Estimated by a model fitted to DFT

## zinc-blende SiGe (F-43m), first-neighbour pair formed by a vacancy left by a missing Si atom and substitutional Sr on the Ge site, an ordered alloy
ML-predicted HSE06 results
remark: shallow levels aren't counted
thermodynamic +1/0 level above the valence band: 0.06 eV

## germanium, 1NN complex of Si occupying one Ge site with an extra N atom between lattice sites
ML-predicted HSE06 results
remark: shallow levels aren't counted
0/-1 charge-state transition energy above the VBM: 0.49 eV

## HfSiO4 (I41/amd), interstitial H next to interstitial vanadium (V, which isn't a vacancy)
estimated HSE06 results
remark: shallow levels aren't counted
(+1/0) defect level above the top of the valence band: 4.26 eV

## α-quartz SiO2, N substituting for O next to a single Cu atom replacing Si
ML-estimated HSE06 results
remark: shallow levels aren't counted
0/-1 level relative to the VBM: 2.56 eV

## Si2N2O (Cmc21), substitutional S on the N site adjacent to a vacancy left by a missing N atom
ML-predicted HSE06 results
remark: shallow levels aren't counted
transition level for 0/-1 relative to the VBM: 5.31 eV

## polar orthorhombic HfO2, complex of a missing O atom and a Li interstitial
ML-HSE06 results
remark: shallow levels aren't counted
thermodynamic charge transition level (-1/-3) from the valence band: 5.78 eV

## α-Al2O3, complex of a N_O substitution and interstitial chlorine
estimated HSE06 results
remark: shallow levels aren't counted
+1/0 thermodynamic level (from VBM): 2.21 eV

## cubic Sc2O3 (Ia-3), complex of an extra K atom between lattice sites and Se on the O sublattice at nearest-neighbour separation
estimated HSE06 results
remark: shallow levels aren't counted
transition level above valence band (+1/-1): 5.39 eV